# Approximate values from a learned model for materials that may not exist (not simulated directly)

tetragonal Ti$_2$Au$_3$In$_2$ (space group P$\bar{4}$m2, No. 115); ML-r2SCAN; solar absorptivity of the opaque material 46.4 %